| Formula | Space group | Functional | Shear modulus G [GPa] |
|---|---|---|---|
| triclinic Dy2Ho2Te3Mo3O24 | #2 | ML-r2SCAN meta-GGA | 52 |
| cubic LiNiGe | #216 | ML-r2SCAN meta-GGA | 33.1 |
| orthorhombic La2Pd2In | #65 | ML-r²SCAN+D4 | 25.1 |
| orthorhombic Mn2Al2B | #63 | ML-r2SCAN meta-GGA | 88 |
| monoclinic Ba2TiSb4 | #12 | ML-r2SCAN meta-GGA | 18.7 |
| monoclinic Ce2Co17C2 | #12 | ML-r2SCAN meta-GGA | 68 |
| cubic V6ZnGa | #200 | ML-r2SCAN meta-GGA | 72 |
| K3Nd3Se2O12 | Ia-3d | ML-DFT (PBEsol) | 57 |
| trigonal AcAl2Cu6Sn15 | #164 | ML-r2SCAN meta-GGA | 23.6 |
| tetragonal Ca5Ag2Sn | #140 | ML-r2SCAN meta-GGA | 16.1 |
| triclinic MnFeV4O12 | #1 | ML-r²SCAN+U | 27.5 |
| rhombohedral MnCo4Ga3 | #166 | ML-r2SCAN meta-GGA | 89 |
| cubic HfWTc2 | #225 | ML-r2SCAN meta-GGA | 130 |
| CaMg2N2 | P-3m1 | ML-r2SCAN meta-GGA | 83 |
| monoclinic TaTi17C3N15 | #12 | ML-r2SCAN meta-GGA | 204 |
| PtGaPd | R-3m | ML-r2SCAN meta-GGA | 48.5 |
| cubic Er2RuIr | #225 | ML-r²SCAN+rVV10 | 66 |
| monoclinic Rb3Sb2(NO3)3I6 | #15 | ML-r2SCAN meta-GGA | 5.0 |
| orthorhombic Sn2GaZr | #63 | ML-r2SCAN meta-GGA | 46.9 |
| monoclinic Al4GeO8 | #12 | ML-r²SCAN+rVV10 | 107 |
| Mg4Pd5In | P4/mmm | ML-r2SCAN meta-GGA | 33.7 |
| orthorhombic Ac6Sc3MnGa2N15 | #71 | ML-r2SCAN meta-GGA | 89 |
| monoclinic Ba8Ge2Si | #12 | ML-r2SCAN meta-GGA | 9.3 |
| triclinic K4CdGa12Sb6B4 | #2 | ML-r2SCAN meta-GGA | 33.0 |